KCdZn2(BO3)2F (space group No. 163) was studied in ML-r²SCAN (remark: without LO-TO splitting), where its maximum zone-center phonon frequency (no LO-TO splitting) equals 1290 cm^-1.

Within ML-r²SCAN, a (11-20) slab of CaGe3S4 (space group No. 160) is found to have an ionization potential of 4.82 eV.